Machine-learning estimates, not calculations

When the copper-phosphorus pair (Cu(i)–P(O)) in monoclinic hafnium(IV) oxide is calculated with estimated HSE06, the complex binding energy (> 0 is attractive) for EF = Ev + Eg/2 is 1.14 eV.